Formula	Symmetry	System	Method	Remark	Result
a-Pb0.72B0.28O1.14	-	-	ML-r2SCAN+rVV10	a learned potential made the glass	Young's modulus (Y) 32.6 GPa
amorphous Ti74Zr26 oxynitride with 11% N	-	-	ML-r2SCAN with HSE06's shift	a learned potential made the glass; this method failed a lab check	estimated optical band gap Eg from the Tauc plot 3.59 eV
Sc4P2Se	R-3m	P diffusion via vacancies, path: the easiest	ML-r2SCAN on a learned potential's paths	-	barrier height for migration 2.43 eV
GaTa	Cmmm	(010)-oriented surface	ML-r²SCAN	-	workfunction 4.43 eV